Machine-learning estimates, not calculations

## Fd-3m ZrW2(100) on Fm-3m ThN(100)
surrogate r²SCAN+rVV10 results
interface separation energy: 3.11 J m-2

## Fe(100)/Ti2AlN(10-10) interface
surrogate r²SCAN+rVV10 results
interface separation energy: 2.74 J m-2

## Mo3Ga(110)/AlF3(01-12) interface
surrogate r²SCAN+rVV10 results
remark: this method failed a lab check: work of separation
interface separation energy: 0.77 J m-2

## Pt3Si(110)/Mg(0001) interface
surrogate r²SCAN+rVV10 results
interface separation energy: 3.27 J m-2

## PtGe(001)/Cu(110) interface
surrogate r²SCAN+rVV10 results
interface separation energy: 2.72 J m-2

## ZrSe3(001)/Au2O3(100) interface
surrogate r²SCAN+rVV10 results
interface separation energy: 0.44 J m-2

## Fm-3m InTe(100) on Fm-3m Rh(111)
surrogate r²SCAN+rVV10 results
interface separation energy: 2.06 J m-2

## Ir3Si(110)/c-BN(110) interface
surrogate r²SCAN+rVV10 results
remark: this method failed a lab check: work of separation
interface separation energy: 2.13 J m-2

## Bi(0001) on Mo-ended Mo3Si(110) (A15 structure)
surrogate r²SCAN+rVV10 results
remark: this method has passed no lab check, and failed one on pairs that react
work of interfacial separation per unit area: 2.64 J m-2

## P21/c Pb2O3(10-1) on I4/mmm Bi2O2Se(103)
surrogate r²SCAN+rVV10 results
interface separation energy: 0.83 J m-2

## WSe2(0001)/XeF4(10-2) interface
surrogate r²SCAN+rVV10 results
interface separation energy: 0.2 J m-2

## Pd3S(001)/Ta2Se(001) interface
surrogate r²SCAN+rVV10 results
interface separation energy: 1.2 J m-2